{"compound": "amorphous Si–N–O (48 at.% Si, 27 at.% N and 25 at.% O, density 2.903 g/cm³)", "method": "ML-r2SCAN+rVV10", "remark": "a learned potential made the glass", "E [GPa]": 203}
{"compound": "amorphous Y–Ge–Se (46 at.% Y, 33 at.% Ge and 21 at.% Se)", "method": "ML-r2SCAN+rVV10", "remark": "a learned potential made the glass", "E [GPa]": 68}